Properties predicted by machine learning for known or invented materials

ML-r2SCAN meta-GGA run on Mg4GaIr3 (space group P4/mmm) finished: smallest principal value of unscreened ħω_p = 5.42 eV
ML-r2SCAN meta-GGA run on Ca3ZnAl2 (space group Cmmm) finished: C66 = 13.4 GPa
ML-r2SCAN meta-GGA run on BaCaSi (space group Pnma), at 300 K finished: heat-capacity-weighted relative anharmonic linewidth (% of phonon frequency) = 2.02
ML-r2SCAN meta-GGA run on WCuZn2 (space group Cmmm) finished: Fermi-surface rms average of v_F = 7.18 ×10⁵ m/s
ML-r2SCAN meta-GGA run on Ru2ScSb (space group P63/mmc) finished: mean interband ε″ (800–2500 nm) = 32.7
ML-r2SCAN meta-GGA run on Y2AuMg3Sn4 (space group P-4m2) finished: width of the photon-energy range with hyperbolic dispersion = 0.110 eV
ML-HSE06 + SOC run on InxGa1−xAs (x = 0.125)/GaP1−xSbx (x = 0.25) heterojunction, (110) orientation, at the in-plane lattice constant of Ge finished: estimated band gap of GaP0.75Sb0.25 = 1.52 eV
ML-r2SCAN+rVV10 and r2SCAN run on CdCl2 (space group R-3m) finished: Frohlich coupling strength for holes = 4.8
ML-r2SCAN meta-GGA run on Ti6Co2W3N2 (space group Im-3) finished: elastic modulus (E) = 280 GPa
ML-r2SCAN meta-GGA run on P2S3 (space group P3221) finished: ⟨ω_ph⟩ = 263 cm-1
ML-r2SCAN+U run on MgMnGe2O6 (space group P-1) finished: logarithmic volume derivative of the magnetic moment = 0.04
ML-r2SCAN+rVV10 run on Ni (001) in contact with C40-structured TaSi2 (10−11) finished: interface spacing = 1.36 Å
ML-r2SCAN meta-GGA run on BaZr(AsO4)2 (space group C2/m) finished: r²SCAN bandgap excluding SOC = 4.54 eV
ML-r2SCAN meta-GGA run on FrTaO3 (space group R-3) finished: effective mass of holes in the a–b plane = 2.75 m_e
ML-r2SCAN+U shifted to the HSE06 gap run on AgCr(SO4)2 (space group C2/m) finished: estimated E_onset − E_g = 0.117 eV
ML-r2SCAN+rVV10 shifted to the HSE06 gap run on CsAsSe2 (space group Pbca) finished: direct-transition absorption onset at α = 1 × 10⁴ cm⁻¹ = 2.20 eV